Wherever a method is named below, the value is a machine-learned estimate of what it would give, not a calculation or measurement. Some random noise has been added.

The surrogate r2SCAN segregation energy (negative when the best interface site is more stable than a site inside the semiconductor) for a single Pd interstitial at the ZrAg/Ge(001) interface (remark: an idealized interface) is -2.7 eV.
The value we adopt for the surrogate HSE06 complex binding energy (sum of the two neutral formation energies minus that of the neutral pair) of the Re_Si substitutional defect next to a single C vacancy in 4H-SiC is about 3.33 eV.
Surrogate HSE06 | N occupying one O site and Al at an interstitial site on neighbouring sites in θ-Al2O3 | neutral complex binding energy | 6.1 eV
Result for an extra vanadium atom between lattice sites and the Cd_Al substitutional defect on neighbouring sites in zinc-blende AlAs, surrogate HSE06 level, neutral-state binding energy: 2.33 eV.
As for Zr at a site normally held by Ge and the Mn_Si substitutional defect on neighbouring sites in SiGe, the pair binding energy (energy of the isolated neutral defects minus that of the neutral pair) with surrogate HSE06 comes out at 1.8 eV.
Evaluating the defect-defect binding energy for the As-on-Ge substitution immediately neighbouring one Cu atom in an interstitial position in SiGe, ordered as zinc blende (the real alloy is random) (remark: all defects neutral) with surrogate HSE06 gives 0.3 eV.
In this work, the capture energy (drop in energy on adding one neutral interstitial to the neutral cluster) for a single B3V defect in germanium with interstitial N attached at the surrogate HSE06 level is about 3.8 eV.
What does surrogate r2SCAN give for the work of separation after relaxation of the NiAl(110)/VSi-ended A15-type V3Si(001) junction incorporating N at a coverage of 0.29 ML (remark: not checked against measurements)? about 2.4 J/m².
Property: binding energy (cost of moving the two defects far apart, all species neutral); system: Li substituting for Ge and the O interstitial in adjacent positions in the SiGe, ordered as zinc blende (the real alloy is random) lattice; surrogate HSE06 value: about 2.1 eV.
Checked the surrogate r2SCAN relaxed adhesion energy (work per area to split the interface, minimized over which surface keeps the impurity) for Cu3Au(111) on Ni2Si(101) (Co2Si structure) with 7.4 atoms/nm² of Al trapped beneath the film (remark: not checked against measurements) and got 2.5 J/m².
The neutral complex binding energy for La on the Ge sublattice in the first coordination shell of Li at a site normally held by Ge in Ge (Fd-3m), according to surrogate HSE06, is 2.37 eV.
Based on surrogate r2SCAN, the impurity-modified work of separation for CuAu(101) on Hf-ended aluminium diboride-type HfB2(0001) with Al at a coverage of 3/4 ML where the two meet (remark: not checked against measurements) is estimated at 2.61 J/m².
The surrogate HSE06 functional places the total association energy (energy released when the vacancy and all dopants come together, all species neutral) for a vacancy whose nearest neighbours include two Te and two Al in Ge at 5.6 eV.
What does surrogate HSE06 give for the defect-pair binding energy of the nearest-neighbour pair of substitutional Pt on the Al site and the Cr-on-La substitution in rhombohedral LaAlO3 (remark: all defects neutral)? 0.62 eV.
At the surrogate HSE06 level, the binding energy (separated minus paired, all defects neutral) for SiGe, ordered as zinc blende (the real alloy is random) containing an extra Na atom between lattice sites and a single S interstitial as nearest neighbours is 1.4 eV.
We consider a single In atom replacing Ge located at the Ge(111)/Au boundary (remark: an idealized interface), for which the surrogate r2SCAN segregation energy (final minus initial energy as the dopant leaves the semiconductor interior for the best interface site) is -0.9 eV.
The short answer is that the surrogate HSE06 defect-defect binding energy for a substitutional As atom with substitutional W as its nearest neighbour in silicon (remark: all defects neutral) is about 1.3 eV.
